Estimated by a model fitted to DFT

According to ML-predicted HSE06, the Mn-As pair (Mn_W–As_S) in 2H-WS2 (P6_3/mmc) has a binding energy (positive if they attract) (between neutral defects) of 0.83 eV. According to estimated HSE06, the Nb-Be pair (Nb_La–Be_La) in rhombohedral LaAlO3 (remark: shallow levels aren't counted) has a transition level above valence band (+1/0) of 3.32 eV. According to ML-HSE06, Ga on Hf's site next to interstitial F in HfZrO4 (Pc) (an ordered alloy) (remark: shallow levels aren't counted) has a transition level above valence band (0/-2) of 1.58 eV. At the ML-predicted HSE06 level, the Ni-Na pair (Ni_i–Na_i) in monoclinic HfO2 (P2_1/c) shows a binding energy (positive if they attract) (between neutral defects) of 0.66 eV.